Estimates for ideal, clean interfaces

formula & theory & remark & work of separation [J/m^2] \\
\hline
β-KBiS$_2$(11$\bar{2}$0)/tetragonal AgYTe$_2$(100) interface & ML-predicted r2SCAN+rVV10 & - & 0.3 \\
δ-Ni$_2$Si(100)/zinc-blende BeTe(100) interface & ML-predicted r2SCAN+rVV10 & this method failed a lab check: work of separation & 2 \\
tetragonal Ta$_2$Si(101)/face-centered cubic Ni(100) interface & ML-predicted r2SCAN+rVV10 & - & 4.7 \\
β-Ta$_2$N(10$\bar{1}$0)/cubic BN(100) interface & ML-predicted r2SCAN+rVV10 & this method failed a lab check: work of separation & 4.8 \\
Pm-3m ZrRh3(111) on Pnma BaCO3(001) & ML-predicted r2SCAN+rVV10 & this method failed a lab check: work of separation & 0.7 \\
cubic Nb$_3$Al$_2$C(100)/cubic LaSb(100) interface & ML-predicted r2SCAN+rVV10 & - & 1.9 \\
hexagonal CuAlO$_2$(11$\bar{2}$0)/monoclinic HfZrO$_4$(10$\bar{2}$) [ferroelectric hafnia (210)] interface & ML-predicted r2SCAN+rVV10 & - & 2 \\
C15 MgCu$_2$(100)/orthorhombic BaCl$_2$(100) interface & ML-predicted r2SCAN+rVV10 & this method failed a lab check: work of separation & 0.6 \\
Fm-3m Cu(111) on I4/mcm Mo5Ge3(100) & ML-predicted r2SCAN+rVV10 & - & 2.4 \\
rhombohedral AlF$_3$(01$\bar{1}$2)/λ-NdBO$_3$(101) interface & ML-predicted r2SCAN+rVV10 & - & 1.1 \\
tetragonal CuAu(001)/tetragonal SrTiN$_2$(001) interface & ML-predicted r2SCAN+rVV10 & this method failed a lab check: work of separation & 1.6 \\
R-3m RbHoS2(10-14) on Fddd RuAl2(001) & ML-predicted r2SCAN+rVV10 & - & 1 \\
Sc(0001) deposited on Ta$_2$C(0001) (anti-CdI2 structure) & ML-predicted r2SCAN+rVV10 & this method has passed no lab check, and failed one on pairs that react & 4.1 \\
tetragonal Ni$_2$B(110)/monoclinic ZrTe$_3$(10$\bar{1}$) interface & ML-predicted r2SCAN+rVV10 & - & 2.3 \\
hexagonal BaAg$_5$(11$\bar{2}$1)/rhombohedral Ti$_2$O$_3$(01$\bar{1}$2) interface & ML-predicted r2SCAN+rVV10 & - & 1.1 \\
rhombohedral RbLaO$_2$(0001)/orthorhombic AgCu$_2$PS$_4$(010) interface & ML-predicted r2SCAN+rVV10 & - & 0.3 \\
hexagonal La(0001)/cubic Ar(111) interface & ML-predicted r2SCAN+rVV10 & this method failed a lab check: work of separation & 0.1 \\
orthorhombic CaAg(010)/orthorhombic Ag$_2$BaSnS$_4$(100) interface & ML-predicted r2SCAN+rVV10 & this method failed a lab check: work of separation & 1.4 \\
Mo(110) deposited on ZnAl$_2$O$_4$(001) (spinel structure) & ML-predicted r2SCAN+rVV10 & this method failed a lab check: a work of adhesion's change between two substrates & 1.7 \\
fcc Cu(100)/zircon-type HfSiO$_4$(101) interface & ML-predicted r2SCAN+rVV10 & this method failed a lab check: work of separation & 1.2 \\
tetragonal Pd$_4$Se(110)/cubic TiRu(100) interface & ML-predicted r2SCAN+rVV10 & - & 5.2 \\
P6/mmm ZrB2(10-11) on R-3m Sr2NBr(10-14) & ML-predicted r2SCAN+rVV10 & this method failed a lab check: work of separation & 0.9 \\
orthorhombic PtSi(100)/hexagonal V$_2$AlC(0001) interface & ML-predicted r2SCAN+rVV10 & - & 4.4 \\
bcc V(110)/orthorhombic TiGe$_2$(010) interface & ML-predicted r2SCAN+rVV10 & - & 3.8 \\